Machine-learning estimates, not calculations

compound, method, remark, work of separation [J/m²]
KMgF3 (110)/Re (0001) interface, ML-r2SCAN+rVV10, this method failed a lab check: a work of adhesion's change between two substrates, 0.6
MgO (100)/Pb2OClF (010) interface, ML-r2SCAN+rVV10, -, 0.3
TaC (110)/CuAu (101) interface, ML-r2SCAN+rVV10, "this method has passed no lab check, and failed one on pairs that react", 3.5
ZnWO4 (110)/CaF2 (111) interface, ML-r2SCAN+rVV10, -, 0.7
Cmcm ZrSi2(001) on Pm-3m HoMg(100), ML-r2SCAN+rVV10, -, 2.8
Ca(001) on BaO-ended BaSnO3(001) (cubic perovskite structure), ML-r2SCAN+rVV10, this method failed a lab check: a work of adhesion's change between two substrates, 1
PdGe (011)/CrSb (0001) interface, ML-r2SCAN+rVV10, -, 1.8
Fm-3m PtSn2(110) on R-3m Ba3V2O8(01-12), ML-r2SCAN+rVV10, this method failed a lab check: work of separation, 0.5
FeS2 (100)/BaMoO4 (001) interface, ML-r2SCAN+rVV10, -, 1.2
Nb2C (100)/Ti3B4 (001) interface, ML-r2SCAN+rVV10, -, 4
ScPd3 (110)/Pd3Te2 (010) interface, ML-r2SCAN+rVV10, -, 2.8
Mo5Si3 (100)/In (001) interface, ML-r2SCAN+rVV10, -, 2.5
TiSi2 (010) (Fddd)/TiSb2 (112) interface, ML-r2SCAN+rVV10, -, 2
P6/mmm MgB2(10-11) on Pnma SnS(100), ML-r2SCAN+rVV10, this method failed a lab check: work of separation, 0.9
Fe2B (001)/CaCN2 (01-12) interface, ML-r2SCAN+rVV10, this method failed a lab check: work of separation, 0.9
NbAu2 (11-20)/HfMo2 (100) interface, ML-r2SCAN+rVV10, -, 4.5